{"compound": "Y11Ga20VO48", "space_group": "C2", "method": "ML-r²SCAN", "static dielectric constant ε0": 13.6}
{"compound": "Sr5Ta4O15", "space_group": "P-3m1, #164", "method": "ML-HSEsol", "static dielectric constant ε0": 51.7}
{"compound": "NaLaCu2O4", "space_group": "I4/mmm", "method": "ML-r2SCAN+U and HSE06", "static dielectric constant ε0": 17.6}
{"compound": "ZrMnSi6B2O16", "space_group": "P-1, #2", "method": "ML-r2SCAN+U and HSE06", "static dielectric constant ε0": 5.40}
{"compound": "Ca3S2WO9", "space_group": "P63/mmc, #194", "method": "ML-r2SCAN+U and PBEsol+U", "static dielectric constant ε0": 11.9}
{"compound": "ordered MgTe0.25Se0.5S0.25", "space_group": "Pmn21, #31", "method": "ML-HSEsol", "static dielectric constant ε0": 6.8}
{"compound": "MnTi4(PO4)6", "space_group": "R-3", "method": "ML-r2SCAN and HSE06", "static dielectric constant ε0": 12.6}
{"compound": "CsSn2Cl5", "space_group": "I4/mcm, #140", "method": "ML-r2SCAN and r2SCAN+rVV10", "static dielectric constant ε0": 25.0}
{"compound": "lithium manganese(III) oxide (LiMnO2)", "space_group": "C2/m, #12", "method": "ML-r2SCAN+U and HSE06", "static dielectric constant ε0": 16.5}
{"compound": "RaMgDy4O8", "space_group": "Pmc21, #26", "method": "ML-PBE0", "static dielectric constant ε0": 19.9}
{"compound": "CaLa2SnO6", "space_group": "R3, #146", "method": "ML-r²SCAN", "static dielectric constant ε0": 19.7}
{"compound": "Tl2MgHfO6", "space_group": "R3", "method": "ML-r²SCAN", "static dielectric constant ε0": 19.7}
{"compound": "CsNiBO3", "space_group": "P213", "method": "ML-r²SCAN", "static dielectric constant ε0": 6.9}
{"compound": "ordered K0.5Na0.5Cu3S2", "space_group": "C2/m, #12", "method": "ML-r²SCAN", "static dielectric constant ε0": 15.0}
{"compound": "Ba3Cr3Fe2Te12O3", "space_group": "P-1, #2", "method": "ML-r2SCAN+U", "static dielectric constant ε0": 19.6}
{"compound": "Sn3BP3N10", "space_group": "P2/m, #10", "method": "ML-r²SCAN", "static dielectric constant ε0": 17.1}
{"compound": "Na4Al3Ga21Se2O42", "space_group": "P-1", "method": "ML-r2SCANh", "static dielectric constant ε0": 13.1}
{"compound": "Pd3TiF6", "space_group": "P21/c, #14", "method": "ML-r2SCAN+U, with HSE06's ε∞", "static dielectric constant ε0": 8.9}
{"compound": "cubic perovskite sodium magnesium fluoride", "method": "ML-r²SCAN", "static dielectric constant ε0": 13.6}
{"compound": "ordered Mg0.25Zn0.75F2", "space_group": "Cm, #8", "method": "ML-r²SCAN", "static dielectric constant ε0": 6.48}
{"compound": "orthorhombic perovskite yttrium scandate", "method": "ML-r2SCAN+U, with HSE06's ε∞", "static dielectric constant ε0": 25.7}
{"compound": "Zn3O2F4", "space_group": "P42/mnm", "method": "ML-r2SCAN+U and HSE06", "static dielectric constant ε0": 7.3}
{"compound": "CoGeTeO6", "space_group": "P312, #149", "method": "ML-r²SCAN", "static dielectric constant ε0": 10.6}
{"compound": "ScAlGeO", "space_group": "R-3m", "method": "ML-r²SCAN", "static dielectric constant ε0": 26.8}
{"compound": "Tl2Ta2O7", "space_group": "C2/m", "method": "ML-r2SCAN0", "static dielectric constant ε0": 16.3}
{"compound": "CaCu3Ga2Nb2O12", "space_group": "Pn-3", "method": "ML-r2SCAN+U and HSE06", "static dielectric constant ε0": 34.0}
{"compound": "Sr6GaAs5", "space_group": "P63/mcm, #193", "method": "ML-r²SCAN", "static dielectric constant ε0": 15.7}
{"compound": "Ag5Hf2F13", "space_group": "P1", "method": "ML-r²SCAN", "static dielectric constant ε0": 12.0}
{"compound": "BiIn2SbO8", "space_group": "Cmmm, #65", "method": "ML-r²SCAN", "static dielectric constant ε0": 13.6}
{"compound": "Cs2NiTeS2", "space_group": "P21/m, #11", "method": "ML-r2SCAN+rVV10", "static dielectric constant ε0": 9.4}
{"compound": "AgCo(SO4)F·2H2O", "space_group": "P21/m", "method": "ML-r2SCAN+U and HSE06", "static dielectric constant ε0": 7.4}
{"compound": "La2CO5", "space_group": "P21/c, #14", "method": "ML-r²SCAN", "static dielectric constant ε0": 15.2}